Surrogate-model predictions

- tetragonal Hf2Ge(101) grown on orthorhombic Pd7Se4(010): surrogate r²SCAN+rVV10 work of separation W_sep 3.72 J m-2
- hexagonal MoN(10-10) grown on cubic SiGe(110): surrogate r²SCAN+rVV10 (remark: this method failed a lab check: work of separation) work of separation W_sep 2.85 J m-2